A machine-learned model estimated all of the following values to approximate the stated functional; they are not calculations or measurements. Some random noise has been added.

In the ML-estimated hybrid DFT (HSE06) description of H on O's site next to interstitial Nb in wurtzite ZnO (P63mc), the pairing energy for neutral pair from neutral constituents (positive = bound) is about 0.91 eV.
Entry for a monovacancy with two Te and one Mg substituted in its first shell in α-germanium: ML-estimated hybrid DFT (HSE06) vacancy-dopant cluster binding energy (amount by which the neutral cluster lies below all its isolated neutral parts) = 6.7 eV.
Next is Co(0001) on TaN-terminated Ta2N(-12-11) with 4.9e14 boron atoms per square centimetre between them (remark: this method has passed no lab check, and failed one on pairs that react), where ML-estimated r2SCAN+rVV10 puts the relaxed separation work (lower of the values for leaving the impurity on the film or on the substrate) at about 4.3 J m-2.
The value we adopt for the ML-estimated DFT (r2SCAN) interface segregation energy of tin substituting for Si where Y3Si5 meets SiGe(110) (remark: an idealized interface) is -0.2 eV.
System: nickel at a substitutional site paired with niobium at a substitutional site in Ge; functional: ML-estimated hybrid DFT (HSE06); binding energy (positive if they attract) (between neutral defects): about 1.48 eV.
If you need the segregation energy per atom (most stable interface position minus a position inside the semiconductor) for the Pd_i defect at the junction of Lu3Si5 and Ge(110) (remark: an idealized interface), ML-estimated DFT (r2SCAN) gives -2.4 eV.
With the ML-estimated DFT (r2SCAN) functional, the interfacial segregation energy for tin occupying one Si site located at the Si(110)/HfZn2 (relaxed from COD 7221109) boundary (remark: an idealized interface) works out to -0.16 eV.
The association energy (> 0 is attractive) for neutral pair from neutral constituents that ML-estimated hybrid DFT (HSE06) assigns to the F–Br complex (F(i)–Br(O)) in rutile SnO2 (P4_2/mnm, no. 136) is 2.1 eV.
For the relaxed work of separation (impurity left on the energetically preferred surface) for Fe(110) on NaCl(110) with 4.6 magnesium atoms per square nanometre between them (remark: this method failed a lab check: a work of adhesion's change between two substrates), the ML-estimated r2SCAN+rVV10 value is 0.63 J m-2.
For interstitial Mn next to interstitial Ti in BN (F-43m), the E_bind (energy released on pairing) for neutral pair from neutral constituents at the ML-estimated hybrid DFT (HSE06) level of theory is 2.6 eV.
Checked the ML-estimated hybrid DFT (HSE06) binding energy E_b (neutral defects, energy cost of separating the pair) for Co on Si's site next to Nb on Si's site in zinc-blende SiGe (F-43m, an ordered alloy) and got 1.4 eV.
In ML-estimated DFT (r2SCAN), the relaxed separation energy per unit area associated with Sn(100) deposited over an amount of fluorine equivalent to 1/3 ML on Li2O(111) (remark: not checked against measurements) is about 0.2 J m-2.
Within ML-estimated r2SCAN+rVV10, the work of separation after relaxation for the RuAl(110)/YF3(001) interface after the addition of chlorine at a dose of 8.0e14 cm^-2 (remark: this method failed a lab check: a work of adhesion's change between two substrates) comes to about 0.4 J m-2.
The table lists the ML-estimated hybrid DFT (HSE06) E_bind (neutral pair from neutral constituents, positive if bound) for the complex formed by a Ge vacancy defect and a Ca atom occupying a Si lattice site in zinc-blende Si0.5Ge0.5 (long-range-ordered alloy) as about 2.89 eV.
